compound & symmetry & case & functional & remark & result \\
\hline
TlPS & Pnma & - & ML-r²SCAN & - & effective mass of holes 0.6 m_0 \\
Hf$_{2}$Ru & #62 & (201) slab & ML-RPBE & - & RPBE adsorption energy of H -0.9 eV \\
Ca$_{2}$Ti$_{8}$GeO$_{20}$ & #148 & - & ML-r²SCAN & without LO-TO splitting & maximum zone-center phonon frequency (no LO-TO splitting) 823 cm^-1 \\
HfTeSe$_{2}$O$_{11}$ & #164 & (0001) slab, from the bulk band edges & ML-r²SCAN & - & ionisation energy 9.1 eV \\
RbCdRhCl6 & P312 & - & ML-r2SCAN+rVV10 & - & effective mass of holes 10 m_0 \\
film of tetragonal SmSF(001) on cubic MgAl$_{2}$O$_{4}$(110) & - & - & ML-r2SCAN+rVV10 with HSE06 band edges & 4f levels left out & valence band offset ΔE$_{v}$ (positive if lower in MgAl$_{2}$O$_{4}$) 1.6 eV \\
ZrIr3 on Cd2SeTe(110) & - & - & ML-r²SCAN & - & γ$_{int}$ 1.0 J m⁻² \\
As$_{2}$FeGe & #225 & (111) slab & ML-r²SCAN & - & surface energy per unit area 0.4 J m⁻² \\
CaLaZn(PO$_{4}$)F$_{4}$ & #156 & F vacancy hopping, ion charge: -1, path: the easiest & ML-r2SCAN on a learned potential's paths & - & migration energy ΔE$_{m}$ 0.3 eV \\
ordered Cd$_{0.5}$Hg$_{0.5}$Se$_{0.75}$S$_{0.25}$ & #2 & - & ML-r²SCAN & - & high-frequency dielectric constant 8 \\
interface between VSi$_{2}$ and GaN(000$\bar{1}$) & - & - & ML-r2SCAN with HSE06 band edges & this method failed a lab check & n-type Schottky barrier 0.1 eV \\
Al$_{x}$Ga$_{1-x}$As (x = 0.5)/In$_{x}$Al$_{1-x}$P (x = 0.375) heterojunction on GaAs(110) & - & - & ML-HSE06 + SOC & this method failed a lab check & valence band offset ΔE$_{v}$ (positive if lower in In$_{0.375}$Al$_{0.625}$P) 0.5 eV \\